Estimates for ideal, clean interfaces

1. orthorhombic YScO3(001)/hexagonal Si3N4(10-10) interface: surrogate r2SCAN+rVV10 work of separation 2.51 J/m²
2. hexagonal PtSn(10-10)/cubic YPt3(100) interface: surrogate r2SCAN+rVV10 work of separation 2.85 J/m²